* Cu(111) on IrSi(010) (MnP structure): ML-r²SCAN+rVV10 (remark: this method failed a lab check) ideal work of separation 3.45 J m-2
* Fe4GeRuTa2 (Cmmm): ML-HSE06 hybrid DFT estimated band gap 0.00 eV